Output of a DFT surrogate for materials that may not exist

CaNb₄Se₈ (#12), (40-1) surface plane | ML-PBEsol | work function 4.82 eV
Cs3TlAs2 (Ibam), (101) surface | ML-r²SCAN+rVV10 | surface energy 0.26 J/m²
SrS2 (I4/mcm) | ML-HSE06 | electronic permittivity 4.82
KBa2FeGe2O8 (P-3m1) | ML-r²SCAN | electron effective mass 10.9 electron masses